P-4m2 Ga2AsP(001) [zincblende (100)] on P42/mnm TiO2(101)
functional: ML-r2SCAN+rVV10 with HSE06 band edges
valence offset (film less substrate): 2.69 eV

cubic PbTe(100) deposited on tetragonal InGaAs2(100) [zincblende (110)]
functional: ML-r2SCAN+rVV10 with HSE06 band edges
valence offset (film less substrate): -0.17 eV

I41/amd In2S3(001) on I-4 ZnGa2Te4(100)
functional: ML-r2SCAN+rVV10 with HSE06 band edges
valence offset (film less substrate): -0.75 eV

P42/mnm GeO2(110) on Fm-3m K2S(111), fit 2
functional: ML-r2SCAN+rVV10 with HSE06 band edges
valence offset (film less substrate): -3.33 eV

P63/mmc BaAgP(10-12) on Fm-3m NaH(100)
functional: ML-r2SCAN+rVV10 with HSE06 band edges
valence offset (film less substrate): 2.86 eV

rhombohedral RhF3(01-12) deposited on trirutile MgTa2O6(100)
functional: ML-r2SCAN+rVV10 with HSE06 band edges
valence offset (film less substrate): 0.61 eV

cubic Mg2Ge(111) deposited on rhombohedral Al2O3(0001)
functional: ML-r2SCAN+rVV10 with HSE06 band edges
valence offset (film less substrate): 4.87 eV

Fm-3m MgO(100) on Cmcm KAgO2(010)
functional: ML-r2SCAN+rVV10 with HSE06 band edges
valence offset (film less substrate): -1.04 eV

zircon-type ZrSiO4(100) deposited on TiSi2-type RuAl2(001)
functional: ML-r2SCAN+rVV10 with HSE06 band edges
valence offset (film less substrate): -4.95 eV

tetragonal BiOCl(001) deposited on cubic SrS(100)
functional: ML-r2SCAN+rVV10 with HSE06 band edges
valence offset (film less substrate): -2.74 eV

cubic ZnSe(111)B deposited on orthorhombic Ba2PdF6(100)
functional: ML-r2SCAN+rVV10 with HSE06 band edges
valence offset (film less substrate): 2.20 eV

rock-salt LiI(100) deposited on tetragonal CuInS2(103)
functional: ML-r2SCAN+rVV10 with HSE06 band edges
valence offset (film less substrate): -0.94 eV

tetragonal Bi2O2Se(112) deposited on hexagonal MoTe2(0001), coincidence cell 2
functional: ML-r2SCAN+rVV10 with HSE06 band edges
valence offset (film less substrate): -0.09 eV

cubic Mg2Sn(111) deposited on cubic CdS(111)A
functional: ML-r2SCAN+rVV10 with HSE06 band edges
valence offset (film less substrate): 2.14 eV

tetragonal LaOF(100) deposited on antiperovskite K3OI(110)
functional: ML-r2SCAN+rVV10 with HSE06 band edges
valence offset (film less substrate): -2.16 eV

orthorhombic InS(100) deposited on chalcopyrite AgAlTe2(110)
functional: ML-r2SCAN+rVV10 with HSE06 band edges
valence offset (film less substrate): -1.40 eV

Fm-3m LiF(100) on Pmc21 InGaP2(010) [wurtzite (10-10)], fit 2
functional: ML-r2SCAN+rVV10 with HSE06 band edges
valence offset (film less substrate): -4.83 eV

tetragonal AlInP2(112) [zincblende (110)] deposited on cubic KCl(100), coincidence cell 3
functional: ML-r2SCAN+rVV10 with HSE06 band edges
valence offset (film less substrate): 2.78 eV

tetragonal CuBSe2(101) deposited on stannite Ag2ZnSnS4(110)
functional: ML-r2SCAN+rVV10 with HSE06 band edges
valence offset (film less substrate): 0.53 eV

P4/nmm LiOH(001) on R-3c Ba3W2O9(11-20)
functional: ML-r2SCAN+rVV10 with HSE06 band edges
valence offset (film less substrate): -1.08 eV

Pnma GdScO3(001) on I-42d CuGaS2(101), fit 2
functional: ML-r2SCAN+rVV10 with HSE06 band edges
remark: 4f levels left out
valence offset (film less substrate): -2.02 eV

Pm-3m RbMnF3(100) on P42/mnm SnO2(101)
functional: ML-r2SCAN+rVV10 with HSE06 band edges
valence offset (film less substrate): 0.75 eV

cubic CaO(100) deposited on orthorhombic KNbO3(100)
functional: ML-r2SCAN+rVV10 with HSE06 band edges
valence offset (film less substrate): 1.11 eV

cubic SrF2(111) deposited on cubic Ca3BiN(100)
functional: ML-r2SCAN+rVV10 with HSE06 band edges
valence offset (film less substrate): -7.25 eV

R-3 BaSnF6(10-10) on P21/c ZrO2(11-1)
functional: ML-r2SCAN+rVV10 with HSE06 band edges
valence offset (film less substrate): -3.50 eV

tetragonal ZnSnAs2(110) deposited on orthorhombic K2S3(100), coincidence cell 4
functional: ML-r2SCAN+rVV10 with HSE06 band edges
valence offset (film less substrate): 0.91 eV

P-3m1 Ge2As2Te5(0001) on P42/mbc PdSe(001)
functional: ML-r2SCAN+rVV10 with HSE06 band edges
valence offset (film less substrate): 0.37 eV

C2/c Nb2O5(111) on R-3 Ba2BiSbO6(10-14)
functional: ML-r2SCAN+rVV10 with HSE06 band edges
valence offset (film less substrate): -1.84 eV

R-3c Al2O3(11-23) on Imma Zn2SnO4(001) [spinel (100)]
functional: ML-r2SCAN+rVV10 with HSE06 band edges
valence offset (film less substrate): -0.88 eV

cubic KBr(110) deposited on cubic Li2AgSb(110), coincidence cell 3
functional: ML-r2SCAN+rVV10 with HSE06 band edges
valence offset (film less substrate): -4.84 eV

P63/mmc MoTe2(0001) on I4/mmm Ba4Sb2O(101)
functional: ML-r2SCAN+rVV10 with HSE06 band edges
valence offset (film less substrate): -0.90 eV

PbFCl-type BaHCl(001) deposited on SiO2(101) (I-42d)
functional: ML-r2SCAN+rVV10 with HSE06 band edges
valence offset (film less substrate): 3.08 eV